{"compound": "Cs4Ga2O5", "space_group": "C2/c", "method": "ML-r2SCAN+U and HSE06", "ε_s": 11.4}
{"compound": "TlCd(BrO2)3", "space_group": "R3", "system": "Cd on Tl's site", "method": "ML-r2SCAN with HSE06 band edges", "remark": "further charges may be stable", "donor level (1+/0) above E_v [eV]": 1.24}